A fitted model's guesses for known or invented materials (not first-principles results):

[ML-r2SCAN meta-GGA] PbCuZrO₄ [P1̄]: speed of longitudinal sound waves = 4.38 km/s
[ML-r2SCAN meta-GGA] La₃Y₃AlCu [P4̄m2] (remark: probably metallic, and in good metals electrons carry most of the heat): κ_ph,min = 0.448 W/m·K
[ML-r²SCAN+rVV10 and r²SCAN] YMnS₃ [Pmn2₁]: thin-film piezo coefficient e31f (max.) = 0.65 C/m²
[ML-r2SCAN meta-GGA] SrYNiRh [P1]: ρ_0λ product = 39.4 ×10⁻¹⁶ Ω m²
[ML-r2SCAN meta-GGA] BiSr₂SbO₆ [R3]: ionic part of the relative permittivity = 18.5
[ML-r2SCAN meta-GGA] Ge₃Co₉Sn₂ [Immm]: Im ε_inter at ħω = 3 eV = 11.1
[ML-r2SCAN meta-GGA] Hf4NbAl12Ge2Mo2 [P1]: mean sound speed = 3.93 km/s
[ML-r2SCAN meta-GGA] YMgSiZn [P3̄m1]: L* value = 76.8
[ML-r2SCAN meta-GGA] HgMgS2 [P-4m2]: largest squared electromechanical coupling factor for thickness-shear vibration = 8.0 %
[ML-r2SCAN meta-GGA] CaCo₂Ti₆P₆ [P6₃/mmc]: reflectance (λ = 650 nm) = 50.6 %
[ML-r²SCAN + SOC] CaPO₂I [P2₁/m]: energy separation of the spin-split valence bands = 0.00 meV
[ML-DFT (PBEsol)] Ti₈PtRh₇ [P6̄m2]: net magnetic moment μ = 0.000 Bohr magnetons per atom